Output of a DFT surrogate for real and hypothetical materials

With ML-r2SCAN+rVV10 with HSE06 band edges, we obtain for Fm-3m NaBr(110) on I41/amd YVO4(100) a hole barrier from NaBr into YVO4 of 1.2 eV.

With ML-r²SCAN, we obtain for Pd6BZn11 (031) (space group Pmm2, #25) a H2O adsorption energy (r2SCAN) of -0.5 eV.

Calculations on amorphous Al68Ta25Hf7 oxide with ML-r2SCAN+rVV10 (remark: a learned potential made the glass) yield an E of 139 GPa.

Calculations on Ti(10-11)/single-layer PdS2 with ML-r2SCAN+rVV10 yield an unrelaxed work of adhesion of 7.4 J m⁻².

With ML-r²SCAN, we obtain for Sr dissolved in Ir at 550 K a free energy of grain boundary segregation of -2.3 eV.

Calculations on a P6_3/mmc V2AlC(0001) contact on C2/c Nb2O5(100) with ML-r2SCAN+rVV10 with HSE06 band edges (remark: this method failed a lab check) yield an n-type Schottky barrier height of 0.4 eV.

With ML-r2SCAN+rVV10, we obtain for the RuAl(110)/Pt2Si(101) (ThH2 structure) interface (remark: this method failed a lab check) a work of separation (WoS) of 3.3 J m⁻².

With ML-r2SCAN+rVV10, we obtain for melt-quenched amorphous Hf₂₇.₈Al₇.₁Pb₂Zr₂.₄O₃₆.₅N₂₄.₃ (remark: a learned potential made the glass) a density ρ of 8.7 g/cc.

Calculations on a Pm-3m LaMg(100) contact on Fdd2 Sr3P4(010) with ML-r2SCAN+rVV10 with HSE06 band edges (remark: this method failed a lab check) yield an n-type Schottky barrier height of 0.2 eV.

Calculations on amorphous Hf17Pb83 with ML-r2SCAN+rVV10 (remark: a learned potential made the glass) yield a density ρ of 8.8 g/cc.

Calculations on the (100) surface of Zn2TiNi5B2 (space group P4/mbm) with ML-r²SCAN yield a CO adsorption energy (r2SCAN) of -2.0 eV.

Calculations on the junction between In0.25Al0.125Ga0.625N and GaN (substrate: GaN(10−10)) with ML-HSE06 with spin–orbit coupling (remark: this method failed a lab check) yield a hole barrier from In0.25Al0.125Ga0.625N into GaN of 0.1 eV.

With ML-r²SCAN, we obtain for CdZn15Al16O16N16 (space group Cm, #8) a modulus of rigidity (G) of 78 GPa.

Calculations on MnCrInF10 (space group Pm, #6) with ML-r2SCAN+U (remark: without LO-TO splitting) yield an ω_max(Γ) of 691 cm⁻¹.

With ML-r²SCAN, we obtain for Al5In21Ga14As24P16 (space group F222, #22) an estimated Eg of 0.8 eV.

Calculations on P-31m PbSb2O6(11-20) on P21/c LaTaO4(001), fit 2 with ML-r2SCAN+rVV10 with HSE06 band edges yield a hole barrier from PbSb2O6 into LaTaO4 of 0.6 eV.

With ML-r²SCAN, we obtain for I dissolved in Co at 650 K a free energy of grain boundary segregation of -1.3 eV.

With ML-HSE06 with spin–orbit coupling, we obtain for the junction between Ga0.5625In0.4375As and Al0.625Ga0.375As0.375Sb0.625 (substrate: GaAs(001)) (remark: this method failed a lab check) an electron barrier from In0.4375Ga0.5625As into Al0.625Ga0.375As0.375Sb0.625 of 0.5 eV.

Calculations on MgCd2Si2PbSe5 (space group Cmc2_1, #36) with ML-r2SCAN+rVV10 (remark: without LO-TO splitting) yield an ω_max(Γ) of 432 cm⁻¹.

With ML-r²SCAN, we obtain for HfScFe2 (space group Immm, #71) a bulk resistivity at room temperature of 19 μΩ-cm.

Calculations on a Ga monovacancy (VGa) in GaAlN2 (space group Pna2_1, #33) with ML-HSE06 (remark: further charges may be stable) yield an acceptor ionization energy (0/-) of 1.9 eV.

With ML-r²SCAN, we obtain for KNa2AsO4 (space group Pna2_1, #33) an εs of 6.5.

Calculations on the P6/mmm Li3N(11-20)/Fm-3m SrO(100) interface with ML-r2SCAN+rVV10 with HSE06 band edges yield a hole barrier from Li3N into SrO of 2.2 eV.

Calculations on Sr2MgTaAs6 (space group Fm-3m, #225) with ML-r²SCAN yield a Drude plasma frequency of 4.0 eV.